These calculated values have been blurred a little, so none is exact.

The entry for Se replacing P at the interface between In$_{0.5}$Al$_{0.5}$P and the In$_{0.5}$Ga$_{0.5}$P(001) substrate (1.55×10¹⁴ cm⁻²) records the approximate DFT-r2SCAN bulk-to-interface segregation energy ΔE$_{seg}$ (In$_{0.5}$Al$_{0.5}$P bulk reference) as about -0.11 eV.
With exchange and correlation described by approximate DFT-r2SCAN, the ε(5−/7−) − E$_{v}$ for C incorporated on the Al sublattice adjacent to an O interstitial in corundum (aluminum oxide) (remark: some electrons of C_Al–O_i(-5) may be the host's own; C_Al–O_i(-5) may not be converged; C_Al–O_i(-7) is lower with its parts further apart; the host may rearrange around C_Al–O_i(-7); some electrons of C_Al–O_i(-7) may be the host's own; C_Al–O_i(-7) may not be converged) is 6.2 eV.
Evaluating the valence-band offset (InSe minus Ba$_{2}$PbO$_{4}$) for tetragonal Ba$_{2}$PbO$_{4}$(112) covered by InSe(0001) (P6$_{3}$/mmc) with approximate r2SCAN+rVV10 with HSE06 band edges gives about 0.7 eV.
For C incorporated on the O sublattice adjacent to La incorporated on the Zr sublattice in monoclinic zirconium dioxide, the metastable ε(4+/3+) − E$_{v}$ expected from approximate DFT-HSE06 is about 2.8 eV.
Modelling Sc in Pd at 900 K with approximate DFT-r2SCAN, one finds that the segregation energy at the most favorable site is about -0.3 eV.
The approximate r2SCAN+rVV10 with HSE06 band edges functional places the barrier height Φ$_{Bn}$ for Cmc21 MoP2(010) on C2/m As2Te3(100) (remark: this method failed a lab check: a barrier's change between two metals on one substrate) at about 0.49 eV.
In the case of Mo diffusing interstitially in titania (#136, rutile, +6 charge state) (remark: r2SCAN's barrier changed by +0.97 eV from the smaller supercell to the larger, so it may not be converged in the cell's size), the migration barrier E$_{m}$ in the [1 $\bar{1}$ 0] direction from approximate DFT-HSE06 is about 1.6 eV.
The approximate DFT-r2SCAN number for the upper-bound migration barrier for 3D percolation of In diffusing interstitially in hafnia (#14, monoclinic, +1 charge state) is 2.39 eV.
